Neural-network predictions for real and hypothetical materials (not first-principles results)

Within ML-r2SCAN meta-GGA, the monoclinic PdRhSi3(010) surface (space group C2/m, monoclinic) is found to have a surface formation energy of 1.34 J/m².
Within ML-r2SCAN meta-GGA, the tetragonal Ca4La3O10(001) surface (space group I4/mmm, tetragonal) is found to have a surface formation energy of 0.60 J/m².
Within ML-r2SCAN meta-GGA, the hexagonal Sc4GaS3(10-10) surface (space group P63/mmc, hexagonal) is found to have a surface formation energy of 0.92 J/m².
Within ML-r2SCAN meta-GGA, the orthorhombic YCo5Ga7(112) surface (space group Imm2, orthorhombic) is found to have a surface formation energy of 1.55 J/m².
the monoclinic Na3Ti4Se7(100) surface (space group C2/m, monoclinic) was studied in ML-r2SCAN meta-GGA, where its surface formation energy equals 0.45 J/m².
The (21-31) surface of ErPt2Al3 (space group P6/mmm) was studied in ML-r2SCAN meta-GGA, where its surface formation energy equals 1.70 J/m².
Within ML-r²SCAN+rVV10, the (101) surface of Rh8Se9 (space group P2/c) is found to have a surface formation energy of 0.90 J/m².
The (001) surface of TiMnCo4Si2 (space group P4/nmm) was studied in ML-r2SCAN meta-GGA, where its surface formation energy equals 2.63 J/m².
Within ML-r2SCAN meta-GGA, the rhombohedral BaCaNBr(10-17) surface (space group R3m, rhombohedral) is found to have a surface formation energy of 0.40 J/m².
Within ML-r2SCAN meta-GGA, the tetragonal ScNiAgPd8(101) surface (space group P4/mmm, tetragonal) is found to have a surface formation energy of 1.63 J/m².
The (11-20) surface of HfTaC (space group P3m1) was studied in ML-DFT (PBEsol), where its surface formation energy equals 2.75 J/m².
the orthorhombic Ac3N4(221) surface (space group Cmmm, orthorhombic) was studied in ML-r2SCAN meta-GGA, where its surface formation energy equals 0.63 J/m².